Approximate values from a learned model for real and hypothetical materials (not calculations):

When SrNi3F8 in Fm-3m is calculated with ML-r²SCAN, the r2SCAN-BTE orientationally averaged lattice thermal conductivity at 300 K in the isotopically pure limit is 4.2 W m-1 K-1.
When a (311)-oriented RbRu(CN)3 surface in Fm-3m (from the bulk band edges) is calculated with ML-r2SCAN+rVV10, the ionization potential (IP) is 5.66 eV.
When Tm2CoNiAsP in P63/mmc is calculated with ML-r²SCAN, the bulk resistivity at room temperature is 38.8 micro-ohm cm.
We ran ML-r²SCAN on Hf3O3N2 in P-1 and found that its effective mass of holes is 1.79 mₑ.